ML estimates (not simulated directly):

## TaS$_2$/Si(111) interface
ML-r2SCAN with HSE06 band edges results
remark: this method failed a lab check
φ$_{Bn}$: 0.2 eV

## Nb$_3$In/diamond(001) interface
ML-DFT (r2SCAN) results
energy per unit interface area: 3.5 J m⁻²